Estimated by a model fitted to DFT

compound; method; work of separation [J/m²]
Fm-3m InTe(100)/P6_3/mmc Pm(0001); ML-predicted r2SCAN+rVV10; 2.1